Surrogate-model predictions

ML-r2SCAN+rVV10 gives Fd-3m Ti2C(111) on F-43m GaN(111)A (remark: this method failed a lab check: work of separation) a work of separation (WoS) of 5.61 J/m². ML-r2SCAN+rVV10 gives Na(110) on top of NiAs(10-10) a work of separation (WoS) of 1.5 J/m². ML-r2SCAN+rVV10 gives Fm-3m TaN(100) on I4/mmm TiH2(112) a work of separation (WoS) of 2.67 J/m². ML-r2SCAN+rVV10 predicts that RbAgO(101) on top of Ge2ON2(100) has a work of separation (WoS) of 1.5 J/m².